{"formula": "K3MgNpHF8", "sg": "Immm", "xc": "ML-r2SCAN", "ion-clamped dielectric constant": 2.23}
{"formula": "Na4Y3MnS8", "sg": "R-3m", "xc": "ML-PBEsol", "modulus of elasticity in shear [GPa]": 29.0}
{"formula": "LiTcO4 (lithium pertechnetate)", "sg": "Cmcm", "case": "Cl_O center", "xc": "ML-DD-RSH-CAM", "remark": "further charges may be stable", "(+1/0) level relative to the valence band maximum [eV]": 3.54}
{"formula": "Ru (ruthenium)", "sg": "P6_3/mmc", "case": "Sr in dilute solid solution", "xc": "ML-r2SCAN", "enthalpy of dissolution of the solute from its elemental form [eV]": 4.83}